# Machine-learning estimates for materials that may not exist

With ML-r2SCAN, we obtain for La₂(HPO₃)₃ (P6₃/m) a longitudinal sound speed of 3.98 km/s.
With ML-r2SCAN, we obtain for Mg3ScMn12Rh16 (P4/mmm) a longitudinal sound speed of 5.65 km/s.
With ML-r2SCAN, we obtain for Sr₈Sc₃TlO₁₂ (Fmmm) a longitudinal sound speed of 5.67 km/s.
Calculations on IrZn₄C₃ (P3̄m1) with ML-r2SCAN yield a longitudinal sound speed of 5.10 km/s.
Calculations on RhAuBi₂ (P3̄m1) with ML-r2SCAN yield a longitudinal sound speed of 3.21 km/s.
With ML-r2SCAN, we obtain for Ni₂IrZn₃ (P4/mmm) a longitudinal sound speed of 5.01 km/s.
With ML-r2SCAN, we obtain for YPd₂Sn (Fm3̄m) a longitudinal sound speed of 4.02 km/s.
Calculations on Y₂IrNiGe₄ (Amm2) with ML-r2SCAN yield a longitudinal sound speed of 4.58 km/s.
Calculations on MgIrSn₃ (C2/m) with ML-r2SCAN yield a longitudinal sound speed of 3.79 km/s.
With ML-r2SCAN, we obtain for Lu₂Sc₃Al₄SnMo₃O₂₄ (R32) a longitudinal sound speed of 7.40 km/s.
With ML-r2SCAN, we obtain for Ba₄GeP₄ (P4₂/nmc) a longitudinal sound speed of 4.06 km/s.
With ML-r2SCAN, we obtain for ordered SrIn₀.₂₅Ga₀.₇₅ (Pmm2) a longitudinal sound speed of 3.58 km/s.